Approximate values from a learned model for materials that may not exist.

We ran ML-r²SCAN on a learned potential's paths on Cr migration by the vacancy mechanism in CrPt (P4/mmm) (path: the easiest) and found that its migration energy barrier is 1.50 eV.
We ran ML-r2SCAN meta-GGA on orthorhombic SrAg2Al (Pnma) and found that its predicted electronic band gap is 0.00 eV.
We ran ML-r2SCAN meta-GGA on monoclinic Mg7Si (C2/m) and found that its predicted electronic band gap is 0.00 eV.
We ran ML-r²SCAN+rVV10 on GdScH2Cl4 (P-6m2) and found that its effective mass (holes) is 2.04 m₀.
We ran ML-r²SCAN+U on Ni2IrO4 (Immm) and found that its shear modulus is 65 GPa.
When monoclinic Ba2CaSi4La2Te14 (P2_1) is calculated with ML-HSE06 hybrid DFT, the electronic dielectric constant is 7.41.
When tetragonal Tl4Sn2GeS10 (I4_1/a) is calculated with ML-r²SCAN+rVV10, the K0 is 28.6 GPa.
We ran ML-HSE06, on the structure from r²SCAN+U on rhombohedral In2FeCrO6 (R3) and found that its electronic dielectric constant is 4.90.